crystal; space group; system; functional; remark; result
MoRuB; Cmcm; B migration by the interstitial mechanism, path: the easiest; ML-r2SCAN on a learned potential's paths; -; migration energy 1.6 eV
Zn8NiIn7Te16; P-4; -; ML-r2SCAN; -; shear modulus μ 18 GPa
Zn (0001) deposited on YTaO4 (−111); -; -; ML-r2SCAN+rVV10 with HSE06 band edges; -; Schottky barrier height for electrons 1.5 eV
Ba2Bi2Te8Pd4Ru; C2/m; -; ML-r2SCAN+rVV10; -; formation energy -0.7 eV/atom
RuAs; P-6m2; As migration by the vacancy mechanism, path: the easiest; ML-r2SCAN on a learned potential's paths; -; migration energy 1.4 eV
AlGaP (Al fraction 0.5625)/AlAsSb (Sb fraction 0.125) interface (substrate: In0.875Al0.125As(001)); -; -; ML-HSE06 with spin–orbit coupling; this method failed a lab check; VBO (Al0.5625Ga0.4375P − AlAs0.875Sb0.125) -0.1 eV
HfO2–WO3–SiO2 glass (66 mol% HfO2, 22 mol% WO3, 12 mol% SiO2); -; -; ML-r2SCAN with HSE06's shift; "a learned potential made the glass; this method failed a lab check"; estimated Tauc band gap 4.2 eV
Sn (100) deposited on MgF2 (110); -; -; ML-r2SCAN+rVV10 with HSE06 band edges; -; Schottky barrier height for electrons 2.6 eV
Tl(0001) on BN(0001) (layered boron nitride structure); -; -; ML-r2SCAN+rVV10; this method failed a lab check; interface separation energy 0.3 J/m^2
a-Ba0.5Si0.5O1.29N0.14/4H-SiC heterojunction; -; -; ML-r2SCAN with hybrid band edges; "a learned potential made the glass; this method failed a lab check"; CBO (Ba0.5Si0.5O1.29N0.14 − 4H-SiC) 1.3 eV
C11H9BrCl2O2; P-1; -; ML-r2SCAN+rVV10; -; formation energy -0.2 eV/atom
rhombohedral PdCoO2 (01-12) deposited on cubic AlSb (100); -; -; ML-r2SCAN+rVV10; this method failed a lab check; work of separation per unit area 1.8 J/m^2
monoclinic celsian BaAl2Si2O8; -; -; ML-r2SCAN; -; static relative permittivity 8
Nb2Cu4SiAs4N10; R3m; -; ML-HSE06; -; estimated Eg 1.1 eV
SrHo3PtN3; C2/c; -; ML-r2SCAN; -; bulk elastic modulus 117 GPa
N in Cu at 400 K; -; -; ML-r2SCAN; -; free energy of grain boundary segregation -0.7 eV